{"formula": "Ga3Ge2O14Sr3Ta", "sg": "P321", "xc": "ML-r²SCAN", "conduction-band effective mass [m₀]": 0.45}
{"formula": "AgBiFe", "sg": "P-62m", "xc": "ML-r²SCAN", "intraband plasma frequency [eV]": 3.18}
{"formula": "Gd2O3 (0001)", "sg": "P-3m1", "case": "from the bulk band edges", "xc": "ML-HSE", "ionisation energy [eV]": 6.93}
{"formula": "Fm-3m BaF2(110) on Fm-3m GeTe(110)", "xc": "ML-r2SCAN+rVV10", "remark": "this method failed a lab check", "work of separation W_sep [J m⁻²]": 0.28}